Machine-learning estimates, not calculations

surrogate r²SCAN+rVV10 gives PrHg(110) (Pm-3m) on a ScGe(001) (Cmcm) substrate a separation work of 1.72 J/m2.